Machine-learning estimates, not calculations

Cmcm ZrSi₂(001) deposited on I4/mcm CuAl₂(101) was studied in surrogate r²SCAN+rVV10, where its work of separation equals 2.18 J/m².
Within surrogate r²SCAN+rVV10, P4/nmm TaMoN(001) on Fm-3m YSb(100) is found to have a work of separation of 1.1 J/m².
Fd-3m LuIr₂(110) deposited on P6/mmm TiB₂(0001) was studied in surrogate r²SCAN+rVV10, where its work of separation equals 5.87 J/m².
Within surrogate r²SCAN+rVV10, Ce(001) on Li2CO3(001) (zabuyelite structure) (remark: this method failed a lab check: a work of adhesion's change between two substrates) is found to have a work of separation of 0.47 J/m².
Within surrogate r²SCAN+rVV10, Pbcn V₂C(110) deposited on I4₁/a HfGeO₄(001) (remark: this method failed a lab check: work of separation) is found to have a work of separation of 2.92 J/m².
Within surrogate r²SCAN+rVV10, P6₃/mmc TaS₂(0001) deposited on Fm-3m BaO(100) (remark: this method failed a lab check: work of separation) is found to have a work of separation of 0.68 J/m².
Within surrogate r²SCAN+rVV10, P6₃/mmc Hf(0001) deposited on Pm-3m FeNi₃(111) is found to have a work of separation of 4.73 J/m².
Within surrogate r²SCAN+rVV10, P-3m1 Ta₂C(10-10) deposited on R-3m As(0001) is found to have a work of separation of 3.16 J/m².
Pbam Ru₅Si₃(010) deposited on I4/mmm In(110) was studied in surrogate r²SCAN+rVV10, where its work of separation equals 2.49 J/m².
Within surrogate r²SCAN+rVV10, Pm-3m PrCd(111) on Fm-3m RbCl(110) (remark: this method failed a lab check: work of separation) is found to have a work of separation of 0.48 J/m².
Within surrogate r²SCAN+rVV10, I4/mcm Co2B(211) on P42/nmc ZrO2(100) (remark: this method failed a lab check: work of separation) is found to have a work of separation of 1.5 J/m².
Within surrogate r²SCAN+rVV10, Pnma PtGe(001) deposited on P6₃mc MoN(10-10) is found to have a work of separation of 2.26 J/m².